Estimated by a model fitted to DFT

Within ML-estimated hybrid DFT (HSE06), Ba on Zr's site next to La on Zr's site in monoclinic ZrO2 [P21/c] (remark: shallow levels aren't counted) is found to have an acceptor level (0/-) above Ev of 0.89 eV.
In at the C position adjacent to O at the C position (InC–OC) in 4H-SiC was studied in ML-estimated hybrid DFT (HSE06), where its Eb (isolated defects minus complex) for EF at the VBM equals -0.31 eV.
An interstitial Cl atom adjacent to an interstitial O atom (Cl_i–O_i) in InP was studied in ML-hybrid DFT (HSE06), where its Eb (isolated defects minus complex) for neutral pair from neutral constituents equals 0.37 eV.
Within ML-predicted hybrid DFT (HSE06), S at the O position adjacent to an interstitial Cu atom (S_O–Cu_i) in monoclinic Ga2O3 is found to have an Eb (isolated defects minus complex) for S_O^0 + Cu_i^- ⇌ (S_O–Cu_i)^- of 0.43 eV.
Ca at the Be position adjacent to Hf at the Be position (CaBe–HfBe) in wurtzite BeO was studied in ML-estimated hybrid DFT (HSE06) (remark: shallow levels aren't counted), where its double donor level (2+/+) above Ev equals 6.43 eV.
Within estimated hybrid DFT (HSE06), F at the Te position adjacent to a native Cd interstitial (F_Te–Cd_i) in CdTe is found to have an Eb (isolated defects minus complex) for EF at the CBM of 1.53 eV.
Within estimated hybrid DFT (HSE06), Cu on Sn's site next to a vacancy of O in α-SnO [P4/nmm] (remark: shallow levels aren't counted) is found to have a donor level (+/0) above Ev of 0.5 eV.
Within ML-hybrid DFT (HSE06), interstitial Pt (Pt_i) diffusion in ZrSiO4 [I4_1/amd] (zircon-type, neutral charge state) is found to have a migration barrier of 0.57 eV.
A vacant Al site adjacent to a native O interstitial (Va_Al–O_i) in alpha-Al2O3 [R-3c] was studied in ML-predicted hybrid DFT (HSE06), where its Eb (isolated defects minus complex) for Va_Al^3- + O_i^2- ⇌ (Va_Al–O_i)^5- equals -1.02 eV.
Fe at the Al position adjacent to an interstitial O atom (Fe_Al–O_i) in AlN was studied in ML-predicted hybrid DFT (HSE06), where its Eb (isolated defects minus complex) for Fe_Al^0 + O_i^0 ⇌ (Fe_Al–O_i)^0 equals 0.3 eV.
Ge on Zr's site next to interstitial H in HfZrO4 [Pc] (an ordered alloy) was studied in ML-predicted hybrid DFT (HSE06), where its Eb (isolated defects minus complex) for Fermi level at the host's own trapped hole's level equals 0.06 eV.
Within surrogate hybrid DFT (HSE06), Ge at the Sn position adjacent to P at the Sn position (GeSn–PSn) in rutile SnO2 [P4_2/mnm] is found to have an Eb (isolated defects minus complex) for neutral pair from neutral constituents of 0.13 eV.
Be at the Ga position adjacent to Ta at the Ga position (BeGa–TaGa) in GaSb was studied in surrogate hybrid DFT (HSE06), where its Eb (isolated defects minus complex) for neutral pair from neutral constituents equals 0.03 eV.
Within ML-estimated DFT (r2SCAN), interstitial Mo (Mo_i) diffusion in TiO2 [P4_2/mnm] (rutile, 2+ charge state) is found to have a migration barrier of 1.67 eV.
Within ML-hybrid DFT (HSE06), vacancy-mediated Li diffusion on the B sublattice in BAs [F-43m] (zinc-blende, 1+ charge state) is found to have a migration barrier of 3.2 eV.
F at the As position adjacent to Si at the In position (FAs–SiIn) in CuAu-I ordered In0.5Ga0.5As (compositionally ordered alloy) was studied in ML-estimated hybrid DFT (HSE06) (remark: shallow levels aren't counted), where its transition level (3+/+) below Ec equals 0.48 eV.
Lu on Ge's site next to N on O's site in alpha-quartz GeO2 [P3121] was studied in surrogate hybrid DFT (HSE06), where its Eb (isolated defects minus complex) for Lu_Ge^- + N_O^- ⇌ (Lu_Ge–N_O)^2- equals -1.23 eV.
Al on Si's site next to Pt on Ge's site in zinc-blende SiGe [F-43m] (an ordered alloy) was studied in estimated hybrid DFT (HSE06), where its Eb (isolated defects minus complex) for neutral pair from neutral constituents equals 0.81 eV.
Within ML-hybrid DFT (HSE06), Ca on B's site next to interstitial H in h-BN [P63/mmc] is found to have an Eb (isolated defects minus complex) for EF at the CBM of -0.3 eV.
C at the La position adjacent to Hf at the La position (CLa–HfLa) in hexagonal La2O3 was studied in estimated hybrid DFT (HSE06) (remark: shallow levels aren't counted), where its triple acceptor level (2-/3-) below Ec equals 1.07 eV.
Within surrogate hybrid DFT (HSE06), Ca at the Ga position adjacent to an interstitial Cr atom (Ca_Ga–Cr_i) in GaAs (remark: shallow levels aren't counted) is found to have a donor level (+/0) above Ev of 0.5 eV.
Within estimated hybrid DFT (HSE06), As on Hf's site next to N on O's site in HfO2 [Pca21] is found to have an Eb (isolated defects minus complex) for Fermi level at the host's own trapped hole's level of 0.21 eV.
Within surrogate hybrid DFT (HSE06), Na at the Mg position adjacent to Nb at the Mg position (NaMg–NbMg) in MgO is found to have an Eb (isolated defects minus complex) for Na_Mg^- + Nb_Mg^+ ⇌ (Na_Mg–Nb_Mg)^0 of 0.49 eV.
Al at the Y position adjacent to As at the Y position (AlY–AsY) in cubic Y2O3 [Ia-3] was studied in ML-hybrid DFT (HSE06), where its Eb (isolated defects minus complex) for Al_Y^0 + As_Y^2+ ⇌ (Al_Y–As_Y)^2+ equals 0.77 eV.
Interstitial H (H_i) diffusion in ZnO (1- charge state) was studied in surrogate hybrid DFT (HSE06), where its migration barrier equals 1.02 eV.
Within surrogate hybrid DFT (HSE06), Ba at the W position adjacent to Ca at the W position (BaW–CaW) in 2H-WSe2 [P6_3/mmc] is found to have an Eb (isolated defects minus complex) for Ba_W^- + Ca_W^- ⇌ (Ba_W–Ca_W)^2- of 1.35 eV.
Interstitial Co (Co_i) diffusion in ZnSe (1+ charge state) was studied in ML-predicted hybrid DFT (HSE06), where its migration barrier equals 0.38 eV.
Cu on W's site next to interstitial Ni in 2H-WS2 [P63/mmc] was studied in ML-estimated hybrid DFT (HSE06), where its Eb (isolated defects minus complex) for neutral pair from neutral constituents equals 1.49 eV.
Within ML-estimated hybrid DFT (HSE06), Al on Ti's site next to Cl on O's site in tetragonal SrTiO3 [I4/mcm] is found to have an Eb (isolated defects minus complex) for Al_Ti^- + Cl_O^+ ⇌ (Al_Ti–Cl_O)^0 of 0.27 eV.
Hf at the Cu position adjacent to Sc at the Cu position (HfCu–ScCu) in cuprite (Cu2O) was studied in ML-predicted hybrid DFT (HSE06) (remark: shallow levels aren't counted), where its double donor level (2+/+) above Ev equals 0.93 eV.
Within ML-estimated hybrid DFT (HSE06), interstitial H next to interstitial N in ceria (CeO2) [Fm-3m] is found to have an Eb (isolated defects minus complex) for neutral pair from neutral constituents of 2.06 eV.
Within ML-hybrid DFT (HSE06), C at the O position adjacent to Y at the In position (CO–YIn) in bixbyite In2O3 [Ia-3] (remark: shallow levels aren't counted) is found to have a transition level (4+/2+) above Ev of 2.22 eV.